Machine-learning estimates, not calculations

Crystal, Method, Remark, Work of separation [J m⁻²]
Pnma Pt2Ge3(201)/Pm-3m Ni3Si(100) interface, ML-predicted r2SCAN+rVV10, -, 3.9
Sr(111) bonded to ReB2(11−20), ML-predicted r2SCAN+rVV10, "this method has passed no lab check, and failed one on pairs that react", 2.6
Pnnm Zr2Se(010) on P63mc ZnS(10-10), ML-predicted r2SCAN+rVV10, this method failed a lab check: work of separation, 1.8
P4132 Ta3Al2C(110)/Pnma Sr3SiO(100) interface, ML-predicted r2SCAN+rVV10, this method failed a lab check: work of separation, 2
Fm-3m Co2FeGa(111) on Fm-3m CdF2(111), ML-predicted r2SCAN+rVV10, this method failed a lab check: work of separation, 1.4
P63/mmc NiSb(10-11)/Fm-3m Ir(110) interface, ML-predicted r2SCAN+rVV10, -, 4
Cmcm ScGe(010)/F-43m LiAlGe(110) interface, ML-predicted r2SCAN+rVV10, this method failed a lab check: work of separation, 1.5
R-3c Zr3O(11-23) on I4/mmm Ba2PbO4(001), ML-predicted r2SCAN+rVV10, this method failed a lab check: work of separation, 3.5
Pnma SrRuO3(100) on P63/mmc V2AlC(0001), ML-predicted r2SCAN+rVV10, -, 3.7
Pm-3n V3Sb(100) on P-4m2 CdZnTe2(100) [zincblende (110)], ML-predicted r2SCAN+rVV10, this method failed a lab check: work of separation, 1.7
Pm-3m ScAl3(111)/Pm-3m NbIr3(111) interface, ML-predicted r2SCAN+rVV10, -, 5
Pm-3m ScPd3(110)/Pmc21 InGaN2(100) [wurtzite (11-20)] interface, ML-predicted r2SCAN+rVV10, this method failed a lab check: work of separation, 2.3